# Predictions of a model fitted to DFT for possibly hypothetical materials

| Crystal | Space group | Functional | Imaginary dielectric function ε2 (interband only) at 1 eV |
|---|---|---|---|
| orthorhombic Th2CuB2 | Cmmm, no. 65 | ML-DFT-r2SCAN | 29 |